Surrogate-model predictions

Fm-3m YH2(111) on F-43m CdTe(111)A was studied in surrogate r²SCAN+rVV10 (remark: this method failed a lab check: work of separation), where its ideal work of separation equals 0.78 J/m².
Within surrogate r²SCAN+rVV10, Cmcm LaRh(001) on I4/mcm W2B(001) is found to have an ideal work of separation of 3.32 J/m².
Within surrogate r²SCAN+rVV10, BaPbO₃(121) covered by NbGe₂(10-10) (remark: this method failed a lab check: work of separation) is found to have an ideal work of separation of 3.26 J/m².
FeNi₃(111) covered by TiTc(100) was studied in surrogate r²SCAN+rVV10, where its ideal work of separation equals 4.67 J/m².
Within surrogate r²SCAN+rVV10, AgTcO₄(101) covered by Ni₃B(010) (remark: this method failed a lab check: work of separation) is found to have an ideal work of separation of 2.22 J/m².
Within surrogate r²SCAN+rVV10, Gd₃NbO₇(111) covered by hexagonal C(0001) (remark: this method failed a lab check: work of separation) is found to have an ideal work of separation of 0.65 J/m².
Within surrogate r²SCAN+rVV10, hexagonal MoTe₂(0001) covered by Th(100) (remark: this method failed a lab check: work of separation) is found to have an ideal work of separation of 1.21 J/m².
RbNdSe₂(0001) covered by TiAl₃(001) was studied in surrogate r²SCAN+rVV10 (remark: this method failed a lab check: work of separation), where its ideal work of separation equals 0.38 J/m².
Within surrogate r²SCAN+rVV10, InTe(111) covered by Sr₃SnO(100) is found to have an ideal work of separation of 1.55 J/m².
I23 Bi12SiO20(110) on R-3 BaSnF6(01-12) was studied in surrogate r²SCAN+rVV10, where its ideal work of separation equals 0.51 J/m².
Within surrogate r²SCAN+rVV10, Ta₂N(10-10) covered by HoTl(110) is found to have an ideal work of separation of 3.09 J/m².
TaN(10-11) (P-6m2) covered by CrO₂(100) was studied in surrogate r²SCAN+rVV10, where its ideal work of separation equals 3.66 J/m².
NiSi₂(110) covered by LiZn(110) was studied in surrogate r²SCAN+rVV10, where its ideal work of separation equals 2.17 J/m².
Ni₃P(110) covered by CuAu₃(100) was studied in surrogate r²SCAN+rVV10, where its ideal work of separation equals 2.61 J/m².
P43212 SiO2(001) on Cmc21 Bi2SiO5(100) was studied in surrogate r²SCAN+rVV10, where its ideal work of separation equals 2.54 J/m².
Within surrogate r²SCAN+rVV10, CaTe(100) covered by RuSi(110) is found to have an ideal work of separation of 0.94 J/m².
R-3c Ti2O3(01-12) on P42/mnm TaO2(101) was studied in surrogate r²SCAN+rVV10, where its ideal work of separation equals 2.89 J/m².
Within surrogate r²SCAN+rVV10, Pm-3m AuZn(110) on I4/mcm Zr2Si(101) is found to have an ideal work of separation of 3.13 J/m².
Within surrogate r²SCAN+rVV10, Sc(0001) on an YVO₄(110) substrate (remark: this method failed a lab check: a work of adhesion's change between two substrates) is found to have an ideal work of separation of 2.49 J/m².
Within surrogate r²SCAN+rVV10, ZnO(11-20) covered by PrHg(100) (remark: this method failed a lab check: work of separation) is found to have an ideal work of separation of 2.86 J/m².
Within surrogate r²SCAN+rVV10, TiO₂(101) (I4₁/amd) covered by Hf₃Ge₂(110) (remark: this method failed a lab check: work of separation) is found to have an ideal work of separation of 2.46 J/m².
Within surrogate r²SCAN+rVV10, BaAg₅(10-10) covered by Ni₃N(10-11) is found to have an ideal work of separation of 2.48 J/m².
Within surrogate r²SCAN+rVV10, P-3m1 SiTe2(0001) on P6222 NbSi2(0001) is found to have an ideal work of separation of 1.42 J/m².
I4/mmm SnF4(001) on P4/nmm LaOCl(001) was studied in surrogate r²SCAN+rVV10, where its ideal work of separation equals 0.53 J/m².